Estimated by a model fitted to DFT

compound; method; remark; result
hexagonal BN (0001)/β-ThCl4 (100) interface; ML-r2SCAN+rVV10; -; work of separation per unit area 0.16 J m⁻²
orthorhombic TaNi3 (001)/orthorhombic Cu3Ge (001) interface; ML-r2SCAN+rVV10; -; work of separation per unit area 4.01 J m⁻²
hexagonal ScB2 (0001)/tetragonal WO3 (001) interface; ML-r2SCAN+rVV10; this method failed a lab check: work of separation; work of separation per unit area 3.3 J m⁻²
hexagonal TaSi2 (10-11)/cubic LiI (111) interface; ML-r2SCAN+rVV10; this method failed a lab check: work of separation; work of separation per unit area 0.5 J m⁻²
Pnma GeSe(100) on P21/c Pb2O3(10-2); ML-r2SCAN+rVV10; -; work of separation per unit area 0.77 J m⁻²
bcc Cr (110)/hexagonal MoC (11-20) interface; ML-r2SCAN+rVV10; -; work of separation per unit area 4.47 J m⁻²
tetragonal LaCuOSe (102)/tetragonal Sr3Ti2O7 (001) interface; ML-r2SCAN+rVV10; -; work of separation per unit area 0.95 J m⁻²
tetragonal NbAs (101)/trigonal NiTe2 (0001) interface; ML-r2SCAN+rVV10; -; work of separation per unit area 1.36 J m⁻²
Fm-3m Rh2P(110) on F-43m CdTe(100); ML-r2SCAN+rVV10; this method failed a lab check: work of separation; work of separation per unit area 1.09 J m⁻²
tetragonal PdHg (110)/rhombohedral LiCoO2 (10-14) interface; ML-r2SCAN+rVV10; this method failed a lab check: work of separation; work of separation per unit area 0.93 J m⁻²
orthorhombic PtGe2 (101)/fcc Rh (111) interface; ML-r2SCAN+rVV10; -; work of separation per unit area 3.39 J m⁻²
rhombohedral Bi (01-12)/half-Heusler DyNiSb (110) interface; ML-r2SCAN+rVV10; this method failed a lab check: work of separation; work of separation per unit area 1.2 J m⁻²
cubic CoGa (110)/CrB-type NiB (111) interface; ML-r2SCAN+rVV10; -; work of separation per unit area 3.55 J m⁻²
cubic BeS (110)/tetragonal TlInTe2 (110) interface; ML-r2SCAN+rVV10; -; work of separation per unit area 0.26 J m⁻²
I-4 Cu2ZnSnS4(100) on I41/amd In2S3(001); ML-r2SCAN+rVV10; -; work of separation per unit area 0.31 J m⁻²
Au (111) on top of α-cristobalite-type SiO2 (101); ML-r2SCAN+rVV10; this method failed a lab check: a work of adhesion's change between two substrates; interface separation energy 0.34 J m⁻²
monoclinic Ga4GeO8 (201)/tetragonal NiSi3P4 (100) interface; ML-r2SCAN+rVV10; -; work of separation per unit area 0.92 J m⁻²
hexagonal Ru (10-11)/orthorhombic YAlO3 (001) interface; ML-r2SCAN+rVV10; this method failed a lab check: work of separation; work of separation per unit area 1.67 J m⁻²
C49 ZrSi2 (021)/rhombohedral Bi3Se4 (0001) interface; ML-r2SCAN+rVV10; -; work of separation per unit area 1.25 J m⁻²
P-421c Pd4S(001) on Pm-3m Cu3Au(100); ML-r2SCAN+rVV10; -; work of separation per unit area 3.89 J m⁻²
I4/mmm Rb2HgO2(101) on R-3m KNdS2(10-11); ML-r2SCAN+rVV10; -; work of separation per unit area 0.66 J m⁻²
hexagonal NbSe2 (0001)/hexagonal InN (10-10) interface; ML-r2SCAN+rVV10; this method failed a lab check: work of separation; work of separation per unit area 0.83 J m⁻²
hexagonal Pr (0001)/cubic SrSe (100) interface; ML-r2SCAN+rVV10; this method failed a lab check: work of separation; work of separation per unit area 0.82 J m⁻²
Pbcn V2C(110) on I41/amd Sn(110); ML-r2SCAN+rVV10; -; work of separation per unit area 3.74 J m⁻²
orthorhombic Sr3Sn2O7 (100)/tetragonal SnF4 (001) interface; ML-r2SCAN+rVV10; -; work of separation per unit area 0.44 J m⁻²
tetragonal Pd4Se (001)/spinel MgIn2S4 (100) interface; ML-r2SCAN+rVV10; this method failed a lab check: work of separation; work of separation per unit area 2.12 J m⁻²
antifluorite Li2O (111)/trigonal MgCl2 (0001) interface; ML-r2SCAN+rVV10; -; work of separation per unit area 0.23 J m⁻²
R-3m Y2C(0001) on I4/m CsAgO(110); ML-r2SCAN+rVV10; this method failed a lab check: work of separation; work of separation per unit area 2.62 J m⁻²
fcc Rh (100)/monoclinic ZnV2O6 (201) interface; ML-r2SCAN+rVV10; this method failed a lab check: work of separation; work of separation per unit area 1.75 J m⁻²
fcc Pd (111)/tetragonal TiAl (001) interface; ML-r2SCAN+rVV10; -; work of separation per unit area 5.52 J m⁻²
orthorhombic HfTe5 (010)/α-Ta (110) interface; ML-r2SCAN+rVV10; -; work of separation per unit area 1.97 J m⁻²
Pt3Sn(111) on YB2(10−11) (aluminium diboride structure); ML-r2SCAN+rVV10; this method has passed no lab check, and failed one on pairs that react; interface separation energy 3.24 J m⁻²